ScYIn2Se4 [No. 10] | ML-r2SCAN+rVV10 shifted to the HSE06 gap | birefringence in the long-wavelength limit: 0.198
RbTaOBr4 [C2] | ML-r2SCAN+rVV10 shifted to the HSE06 gap | birefringence in the long-wavelength limit: 0.161
NSe4 [Cc] | ML-r2SCAN+rVV10 shifted to the HSE06 gap | birefringence in the long-wavelength limit: 0.68
PbHfTiO6 [P-31c] | ML-r2SCAN shifted to the HSE06 gap | birefringence in the long-wavelength limit: 0.105